Estimates, from a fitted model

Columns: ML-estimated mean atomic volume [Å³ per atom]; ML-estimated Debye temperature [K]; ML-estimated bulk modulus K [GPa]; ML-estimated polycrystalline Young's modulus [GPa]; ML-estimated melting point [kelvins]
MgBiZn₂O₁₂ (#162), 14.74 331 55 65 862
Rb₂Mo₃As₄O₂₀ (#15), 14.72 337 45.2 76 1041
Fe6Au5O15F3, 12.17 311 114 117 1160
La₉Rh₈O₂₄, 12.58 385 160 156 1980
Ti₄MoH₁₂O₂Cl₄, 12.06 329 25.7 43.1 685
BaNa₂Mg₂CrF₁₁, 12.84 417 60 78 1202
Ho₆P₁₇Ag₆ (#217), 19.37 319 85 115 1377
LiMn7TeH5O5, 11.81 370 68 84 1162
CaP4BiAg3O14, 13.35 342 74 75 1110
In2Hg0.8Cd0.2Se4, 28.1 172 33.6 42.0 1156
CaVCsO₄, 17.64 314 46.5 62 1550
H₁₀MoZr₂S₄O₂, 12.88 316 29.3 45.6 762
Al₂Re₃BrO₉, 13.26 374 93 138 1527
Mg2V2ZnPdO9, 11.69 478 113 133 1466
TmFeS₃, 19.20 294 76 94 1468
Mo4P2.7As0.3H6C2BrO12, 12.74 320 37.0 54 883